Estimated by a model fitted to DFT

At the surrogate HSE06 level, the La_Si–V_C center in 4H-SiC shows a binding energy (positive if they attract) (La_Si(-1) + v_C(0) → La_Si–v_C(-1)) of 3.6 eV.
According to estimated HSE06, N on O's site next to P on O's site in wurtzite ZnO (P63mc) has a binding energy (positive if they attract) (N_O(+1) + P_O(+1) → N_O–P_O(+2)) of 2.33 eV.
At the estimated HSE06 level, the In_Ge–Cu_i center in diamond-cubic Ge (Fd-3m) shows a binding energy (positive if they attract) (between neutral defects) of 1.12 eV.
At the estimated HSE06 level, the P_Ge–Li_i center in alpha-quartz GeO2 shows a binding energy (positive if they attract) (between neutral defects) of 2.53 eV.
At the ML-predicted HSE06 level, the K_Sc–Mg_Sc center in bixbyite Sc2O3 shows a binding energy (positive if they attract) (Fermi level at the conduction band's bottom) of -0.21 eV.
According to estimated HSE06, the Fe_Zr–Si_Hf center in ordered Hf0.5Zr0.5O2 (Pc) (an ordered alloy) has a binding energy (positive if they attract) (Fe_Zr(-1) + Si_Hf(0) → Fe_Zr–Si_Hf(-1)) of 0.26 eV.
According to estimated HSE06, B on Al's site next to Br on N's site in wurtzite AlN (P63mc) has a binding energy (positive if they attract) (Fermi level at the valence band's top) of 0.7 eV.
At the ML-estimated HSE06 level, the Ge_Ti–C_i center in tetragonal SrTiO3 (I4/mcm) shows a binding energy (positive if they attract) (Ge_Ti(0) + C_i(-2) → Ge_Ti–C_i(-2)) of 0.11 eV.
According to ML-estimated HSE06, the As_C–Se_C center in diamond (C) has a binding energy (positive if they attract) (As_C(+1) + Se_C(+2) → As_C–Se_C(+3)) of -3.57 eV.
At the ML-predicted HSE06 level, the Be_Hf–Sn_Hf center in monoclinic HfO2 (P21/c) shows a binding energy (positive if they attract) (Fermi level at mid-gap) of 0.24 eV.
At the estimated HSE06 level, the Zr_Al–K_i center in α-Al2O3 shows a binding energy (positive if they attract) (between neutral defects) of 1.88 eV.
At the ML-estimated HSE06 level, the W_Ga–Cr_i center in InGaZnO4 (indium gallium zinc oxide) (P2/m) (an ordered alloy) shows a binding energy (positive if they attract) (W_Ga(+3) + Cr_i(+2) → W_Ga–Cr_i(+5)) of -1.48 eV.
At the surrogate HSE06 level, the In_W–Be_i center in tungstenite (WS2) (P63/mmc) shows a binding energy (positive if they attract) (between neutral defects) of 3.34 eV.
At the surrogate HSE06 level, Al on Ga's site next to Sr on Ga's site in β-Ga2O3 (C2/m) shows a binding energy (positive if they attract) (Al_Ga(0) + Sr_Ga(-1) → Al_Ga–Sr_Ga(-1)) of 0.06 eV.
At the ML-estimated HSE06 level, the Cu_Ga–Mg_Ga center in ZB GaAs shows a binding energy (positive if they attract) (Cu_Ga(-2) + Mg_Ga(-1) → Cu_Ga–Mg_Ga(-3)) of -0.55 eV.
At the estimated HSE06 level, Ga on Sn's site next to Mg on Sn's site in rutile SnO2 (P42/mnm) shows a binding energy (positive if they attract) (Ga_Sn(0) + Mg_Sn(+1) → Ga_Sn–Mg_Sn(+1)) of 0.99 eV.